Machine-learning estimates, not calculations

We ran ML-estimated HSE06 on a C(Zr)-Zn(Zr) pair in monoclinic ZrO2 and found that its complex binding energy (energy released on pairing) for C(Zr)⁴⁻ + Zn(Zr)²⁻ -> (C(Zr)-Zn(Zr))⁶⁻ is -0.72 eV.

When a Ge(Al)-F(i) pair in α-Al2O3 is calculated with ML-estimated HSE06, the complex binding energy (energy released on pairing) for Ge(Al)⁻ + F(i)⁻ -> (Ge(Al)-F(i))²⁻ is 0.08 eV.

We ran ML-HSE06 on an Ag(Si)-Ga(Si) pair in Si and found that its complex binding energy (energy released on pairing) for Ag(Si)⁺ + Ga(Si)⁻ -> (Ag(Si)-Ga(Si))⁰ is 1.16 eV.

We ran ML-estimated HSE06 on an Al(Zr)-Be(Zr) pair in HfZrO4 (Pc) (an ordered alloy) and found that its complex binding energy (energy released on pairing) for neutral defects is 1.39 eV.

We ran estimated HSE06 on Li on Ga's site next to W on Ga's site in beta-Ga2O3 (C2/m) and found that its complex binding energy (energy released on pairing) for neutral defects is 4.88 eV.

When a C(La)-Sr(La) pair in hexagonal La2O3 (P-3m1) is calculated with ML-HSE06, the complex binding energy (energy released on pairing) for Fermi energy at mid-gap is 0.42 eV.

When a Li(Ga)-Sn(Ga) pair in GaN is calculated with ML-predicted HSE06, the complex binding energy (energy released on pairing) for Fermi energy at the valence band edge is 0.21 eV.

We ran ML-estimated HSE06 on a Mg(Ti)-Cr(i) pair in rutile TiO2 and found that its complex binding energy (energy released on pairing) for Mg(Ti)²⁻ + Cr(i)⁰ -> (Mg(Ti)-Cr(i))²⁻ is 0.23 eV.

We ran estimated HSE06 on F on C's site next to S on Si's site in 4H-SiC (P63mc) and found that its complex binding energy (energy released on pairing) for F(C)⁺ + S(Si)²⁺ -> (F(C)-S(Si))³⁺ is 0.59 eV.

We ran ML-HSE06 on Nb on Hf's site next to Sc on Hf's site in HfO2 (Pca21) and found that its complex binding energy (energy released on pairing) for Fermi energy at the conduction band edge is -0.5 eV.

When a Ta(Zn)-V(S) pair in zinc-blende ZnS is calculated with surrogate HSE06, the complex binding energy (energy released on pairing) for Fermi energy at the valence band edge is -0.91 eV.

When a Re(Zn)-Na(i) pair in ZnO is calculated with ML-predicted HSE06, the complex binding energy (energy released on pairing) for Re(Zn)⁺ + Na(i)⁺ + 2 e⁻ -> (Re(Zn)-Na(i))⁰ is -0.4 eV.

When Ga on O's site next to S on O's site in alpha-quartz GeO2 (P3121) is calculated with estimated HSE06, the complex binding energy (energy released on pairing) for Fermi level at the host's own trapped hole's level is -1.57 eV.

We ran surrogate HSE06 on a P(As)-Ni(i) pair in GaAs and found that its complex binding energy (energy released on pairing) for P(As)⁰ + Ni(i)⁺ -> (P(As)-Ni(i))⁺ is 0.07 eV.

We ran estimated HSE06 on a Ge(Si)-Y(Si) pair in beta-Si3N4 (P6_3/m) and found that its complex binding energy (energy released on pairing) for Ge(Si)⁰ + Y(Si)⁰ -> (Ge(Si)-Y(Si))⁰ is 0.07 eV.

We ran estimated HSE06 on a C(i)-H(i) pair in AlN and found that its complex binding energy (energy released on pairing) for neutral defects is 3.06 eV.

We ran ML-predicted HSE06 on a Ge(Sn)-Sb(Sn) pair in tetragonal rutile SnO2 and found that its complex binding energy (energy released on pairing) for neutral defects is 0.02 eV.

We ran ML-estimated HSE06 on N on O's site next to interstitial N in cubic Y2O3 (Ia-3) and found that its complex binding energy (energy released on pairing) for N(O)⁰ + N(i)⁺ -> (N(O)-N(i))⁺ is 1.98 eV.

We ran surrogate HSE06 on a Cl(O)-Ti(In) pair in bixbyite In2O3 (Ia-3) and found that its complex binding energy (energy released on pairing) for Fermi energy at mid-gap is -0.38 eV.

We ran surrogate HSE06 on an Ag(Ga)-P(Zn) pair in InGaZnO4 (P2/m) (an ordered alloy) and found that its complex binding energy (energy released on pairing) for Ag(Ga)²⁻ + P(Zn)⁺ -> (Ag(Ga)-P(Zn))⁻ is 1.07 eV.

When a C(Mo)-Ge(Mo) pair in 2H-MoS2 is calculated with surrogate HSE06, the complex binding energy (energy released on pairing) for C(Mo)⁻ + Ge(Mo)²⁻ -> (C(Mo)-Ge(Mo))³⁻ is -0.26 eV.

We ran ML-HSE06 on Hf on Cd's site next to La on Cd's site in zinc-blende CdTe (F-43m) and found that its complex binding energy (energy released on pairing) for Hf(Cd)²⁺ + La(Cd)⁺ -> (Hf(Cd)-La(Cd))³⁺ is -0.46 eV.

We ran estimated HSE06 on a Mg(B)-Zr(B) pair in h-BN and found that its complex binding energy (energy released on pairing) for Mg(B)⁰ + Zr(B)⁺ -> (Mg(B)-Zr(B))⁺ is 1.12 eV.

When a F(P)-Ga(P) pair in InP is calculated with ML-HSE06, the complex binding energy (energy released on pairing) for Fermi energy at the valence band edge is -0.14 eV.

When an As(Si)-S(Si) pair in zinc-blende SiGe (an ordered alloy) is calculated with ML-estimated HSE06, the complex binding energy (energy released on pairing) for As(Si)⁺ + S(Si)²⁺ -> (As(Si)-S(Si))³⁺ is -0.54 eV.

We ran ML-estimated HSE06 on a Be(C)-Mn(i) pair in C (Fd-3m) and found that its complex binding energy (energy released on pairing) for Be(C)⁰ + Mn(i)²⁺ -> (Be(C)-Mn(i))²⁺ is 4.56 eV.

We ran surrogate HSE06 on an As(Cu)-Mo(Cu) pair in cuprite (Cu2O) and found that its complex binding energy (energy released on pairing) for Fermi energy at the conduction band edge is 0.27 eV.

When an Al(W)-Ta(W) pair in tungstenite (WS2) (P6_3/mmc) is calculated with surrogate HSE06, the complex binding energy (energy released on pairing) for Al(W)³⁻ + Ta(W)⁻ -> (Al(W)-Ta(W))⁴⁻ is -1.59 eV.

We ran ML-estimated HSE06 on Ge on Si's site next to Ti on Hf's site in HfSiO4 (I41/amd) and found that its complex binding energy (energy released on pairing) for Ge(Si)⁰ + Ti(Hf)⁰ -> (Ge(Si)-Ti(Hf))⁰ is 0.12 eV.

We ran ML-estimated HSE06 on Ge on La's site next to interstitial H in rhombohedral LaAlO3 (R-3c) and found that its complex binding energy (energy released on pairing) for Ge(La)²⁻ + H(i)⁻ -> (Ge(La)-H(i))³⁻ is 1.14 eV.

When a Pd(Ge)-F(i) pair in Ge is calculated with estimated HSE06, the complex binding energy (energy released on pairing) for Fermi energy at the valence band edge is 0.49 eV.